Estimates, from a fitted model

Columns: ML-estimated melting temperature T_m [kelvins]; ML-estimated rigidity [GPa]; ML-estimated bulk modulus [gigapascals]; ML-estimated Debye temperature Θ_D [kelvins]; ML-estimated maximum zone-centre phonon frequency [cm⁻¹]
Li₈TiO₆: 1392 67 88 777 694
Na3AuF6: 800 18.8 37.6 284 560
CrNi(PS₃)₂: 1055 20.1 32.7 267 611
Cs₇Pd₂RhCl₁₈: 678 6.1 11.7 136 349
K₂FeRb₃S₄: 1046 9.1 22.3 190 340
Cl3KZn: 582 8.8 17.3 200 316
FeTmGe₄: 1181 59 106 337 282
Ba₂BrF₃: 1333 23.1 50.1 251 291
KCu (space group Pm-3m): 580 5.3 12.6 154 186
CrNa(PS₃)₂: 1006 12.1 23.3 240 626
CsSb₂: 936 8.5 15.9 132 180
Nd₂MoO₆: 1938 48.1 108 367 870
Mg3Fe2P4: 1392 51 84 449 413
Ge3Au2: 685 27.9 99 211 209
TlSn₂F₅: 584 10.6 16.9 165 456
Nb₈NiGe₅: 2095 97 184 420 335
GdP₄: 1424 38.6 67 349 490
Nd₂Al₅F₂₁: 1225 49.4 84 494 706
AgS2: 857 16.8 59 238 481
Sr2In8Ir (space group P4/mmm): 1143 27.8 54 208 171
K₇Os₂Br₁₅: 702 5.7 12.5 129 238
Mg(NO₃)₂: 647 14.2 28.0 355 1591
Cs₃EuBr₆: 927 5.5 12.3 106 173
CaHf₅TlZn₃: 1495 46.9 91 241 221
YFeN₂: 1913 69 153 464 681
RbSAg (space group Fm3̄m): 976 11.2 24.5 173 235
Cs₃PbCl₅: 870 6.1 12.0 124 192
NaCrAs₂S₆: 860 14.5 25.3 243 442
Ho₄CdO: 1661 44.4 79 249 310
NaVN₂: 1378 42.1 78 486 925
Ho₂₆Fe₈In₉ (space group P4/mbm): 1222 31.4 63 216 193
K₃Ga₂As₃ (space group P2₁/m): 1063 12.8 26.3 207 265